Estimated by a model fitted to DFT

At the estimated r2SCAN+rVV10 level, tantalum carbide (100)/Nb3Al2C(100) shows a work of separation of 3.23 J m-2.
At the estimated r2SCAN+rVV10 level, Ti2GaN(0001)/Ca4Bi2O(001) (remark: this method failed a lab check: work of separation) shows a work of separation of 1.61 J m-2.
According to estimated r2SCAN+rVV10, a film of thallium(0001) on hafnium nitride (110) (rock salt type) (remark: this method has passed no lab check, and failed one on pairs that react) has a work of separation of 1.95 J m-2.
According to estimated r2SCAN+rVV10, Fm-3m Pt(111) on I-43d Sc4C3(110) (remark: this method failed a lab check: work of separation) has a work of separation of 3.53 J m-2.
At the estimated r2SCAN+rVV10 level, ZrRu(110)/YPt2(110) shows a work of separation of 3.36 J m-2.
At the estimated r2SCAN+rVV10 level, La(001) on PdCoO2(01−12) (delafossite structure) (remark: this method has passed no lab check, and failed one on pairs that react) shows a work of separation of 3.14 J m-2.
According to estimated r2SCAN+rVV10, Ba2ZrO4(001)/bismuth indate (110) has a work of separation of 0.96 J m-2.
According to estimated r2SCAN+rVV10, Cmcm ScSi(111) on I41md NbP(101) has a work of separation of 2.62 J m-2.
At the estimated r2SCAN+rVV10 level, nickel carbide (11-23)/arsenic telluride (001) (remark: this method failed a lab check: work of separation) shows a work of separation of 2.04 J m-2.
According to estimated r2SCAN+rVV10, CoAl(110) on TiAl-ended Ti3AlN(111) (antiperovskite structure) (remark: this method has passed no lab check, and failed one on pairs that react) has a work of separation of 4.22 J m-2.
At the estimated r2SCAN+rVV10 level, ytterbium disilicide (10-11)/trigonal silica(10-10) (remark: this method failed a lab check: work of separation) shows a work of separation of 2.39 J m-2.
At the estimated r2SCAN+rVV10 level, titanium monoxide (20-1)/gold(I) iodide (001) (remark: this method failed a lab check: work of separation) shows a work of separation of 1.18 J m-2.
According to estimated r2SCAN+rVV10, Fm-3m ThO2(111) on P-3m1 SrZn2P2(0001) has a work of separation of 1.64 J m-2.
According to estimated r2SCAN+rVV10, Fm-3m TiN(100) on P213 PtAl(100) has a work of separation of 1.72 J m-2.
At the estimated r2SCAN+rVV10 level, potassium bromide (100)/tetragonal germanium dioxide (100) shows a work of separation of 0.31 J m-2.
At the estimated r2SCAN+rVV10 level, aluminum(100)/iridium trifluoride (01-12) (remark: this method failed a lab check: work of separation) shows a work of separation of 2.26 J m-2.
At the estimated r2SCAN+rVV10 level, titanium(III) oxide (11-20)/platinum manganese (101) shows a work of separation of 2.31 J m-2.
At the estimated r2SCAN+rVV10 level, Fm-3m Rh(111) on P-3m1 MgCl2(0001) (remark: this method failed a lab check: work of separation) shows a work of separation of 0.34 J m-2.
According to estimated r2SCAN+rVV10, tantalum hemicarbide (0001)/BaAg5(11-21) has a work of separation of 2.66 J m-2.
According to estimated r2SCAN+rVV10, LiTl(110)/ZnO2H2(001) (remark: this method failed a lab check: work of separation) has a work of separation of 1.28 J m-2.
At the estimated r2SCAN+rVV10 level, tungsten disilicide (101)/YGa2(0001) shows a work of separation of 3.01 J m-2.
At the estimated r2SCAN+rVV10 level, hafnium dihydride (101)/platinum monogermanide (011) shows a work of separation of 2.44 J m-2.
At the estimated r2SCAN+rVV10 level, Ni5Ge3(100)/BaAg2(011) shows a work of separation of 1.98 J m-2.
At the estimated r2SCAN+rVV10 level, Re(0001) on Li2O(110) (antifluorite structure) (remark: this method failed a lab check: a work of adhesion's change between two substrates) shows a work of separation of 1.43 J m-2.